ML estimates for real and hypothetical materials (not first-principles results)

Q: What does ML-r2SCAN with HSE06 band edges give for a Pd₂Ga contact on Ge(001) (remark: this method failed a lab check)?
A: The electron barrier height is 0.62 eV.

Q: What does ML-DFT (r2SCAN) give for the LaOs–a-Al₂O₃ interface (remark: a learned potential made the glass)?
A: The unrelaxed work of separation is 2.27 J/m2.

Task: estimate the ML model of a dielectric-dependent hybrid with spin–orbit coupling result for the junction between BaZrO₃ and LaInO₃, pseudomorphic on Sr₀.₅Pb₀.₅Zr₀.₇₅Sn₀.₂₅O₃(001) (remark: this method failed a lab check).
Answer: conduction band offset E_c(LaInO₃) − E_c(BaZrO₃) 0.00 eV

Q: What does an ML model of a dielectric-dependent hybrid with spin–orbit coupling give for the junction between PbHfO₃ and PbSn₀.₇₅Hf₀.₂₅O₃, pseudomorphic on PbHfO₃(001) (remark: this method failed a lab check)?
A: The conduction band offset E_c(PbHf₀.₂₅Sn₀.₇₅O₃) − E_c(PbHfO₃) is -0.14 eV.

Task: estimate the ML-DFT (r2SCAN) result for ZrNO₄F (P222₁, no. 17).
Answer: clamped-ion permittivity ε_∞ computed with the r2SCAN functional 2.98

Task: estimate the ML-r2SCAN with HSE06 band edges result for a PdSn₄ contact on CdSe(0001) (remark: this method failed a lab check).
Answer: electron barrier height -0.06 eV

Task: estimate the ML-DFT (r2SCAN) result for the (1 3 1) surface plane of ytterbium iridium silicide (YbIrSi₂) (Cmcm, no. 63).
Answer: workfunction 4.10 eV

Task: estimate the ML-DFT (r2SCAN) result for amorphous K45Si45P10 oxide (remark: a learned potential made the glass).
Answer: static relative permittivity ε_r 6.05

Q: What does ML-r2SCAN+rVV10 with HSE06 band edges give for the hexagonal SrAs(10-10)/orthorhombic SiSe₂(010) heterojunction?
A: The valence band offset E_v(SrAs) − E_v(SiSe₂) is 2.01 eV.

Task: estimate the ML-r2SCAN+rVV10 with HSE06 band edges result for Ru(0001) on PbF2(110) (fluorite structure).
Answer: electron barrier height 2.36 eV

Q: What does ML-r2SCAN+rVV10 with HSE06 band edges give for cubic Ir(100) deposited on tetragonal BaSrTi₂O₆(100) [perovskite (110)] (remark: this method failed a lab check)?
A: The electron barrier height is 0.30 eV.

Q: What does ML-r2SCAN+rVV10 with HSE06 band edges give for the cubic FeS₂(100)/cubic GaAs(110) heterojunction?
A: The valence band offset E_v(FeS₂) − E_v(GaAs) is -1.21 eV.

Q: What does ML-DFT (r2SCAN) give for Gd₃Mg₄V₅Cr₃O₂₄ (Cc, no. 9)?
A: The α_V/3 at 300 K is 7.1 10⁻⁶/K.

Q: What does ML-r2SCAN+rVV10 give for the rock-salt MgO(100)/tetragonal Zr₃GeO₈(001) interface (remark: this method failed a lab check)?
A: The ideal work of separation is 1.17 J/m2.

Q: What does ML-r2SCAN+rVV10 give for CuAu(101)/Ti-terminated 211 MAX-type Ti₂GaC(0001) (remark: this method failed a lab check)?
A: The ideal work of separation is 4.18 J/m2.

Q: What does ML-DFT (r2SCAN) give for La₆Y₄Si₂Sb₂Ru (R-3, no. 148)?
A: The predicted energy band gap is 0.00 eV.